Approximate values from a learned model

| Compound | Symmetry | System | Method | Result |
|---|---|---|---|---|
| BaY2Se5O14 | C2/c | 300 K | ML-r²SCAN | monoisotopic lattice thermal conductivity 1.0 W/(m K) |
| ZnBa2O3 | Pna21 | 300 K | ML-r²SCAN | monoisotopic lattice thermal conductivity 1.6 W/(m K) |
| Ga2ZnCN4 | I-42m | - | ML-r²SCAN | Tr(κ_L)/3 of the isotopically pure material at 300 K (BTE, r2SCAN functional) 40 W/(m K) |
| Cd2K2Ge2O7 | P-31m | 300 K | ML-r²SCAN | monoisotopic lattice thermal conductivity 2.6 W/(m K) |
| Cd3Tl3Na3Sb4Se9S3 | Cmc21 | - | ML-r²SCAN | Tr(κ_L)/3 of the isotopically pure material at 300 K (BTE, r2SCAN functional) 0.4 W/(m K) |
| AlMg2SbO6 | Pm-3 | 300 K | ML-r²SCAN | monoisotopic lattice thermal conductivity 11 W/(m K) |
| HfBa2Te2S2 | I4/mmm | 300 K | ML-r²SCAN+rVV10 | monoisotopic lattice thermal conductivity 2.9 W/(m K) |
| NiZnK2F6 | Fm-3m | 300 K | ML-r²SCAN+U | monoisotopic lattice thermal conductivity 3.1 W/(m K) |
| Tl2MnSnTe4 | I-42m | at 300 K | ML-r²SCAN | monoisotopic lattice thermal conductivity 0.4 W/(m K) |
| VCaP4O12 | C2/c | 300 K | ML-r²SCAN+U | monoisotopic lattice thermal conductivity 1.2 W/(m K) |
| TiCdK2Se4 | I-42m | - | ML-r²SCAN | Tr(κ_L)/3 of the isotopically pure material at 300 K (BTE, r2SCAN functional) 0.9 W/(m K) |
| UCuRbS3 | Cmcm | 300 K | ML-r²SCAN+rVV10 | monoisotopic lattice thermal conductivity 2.8 W/(m K) |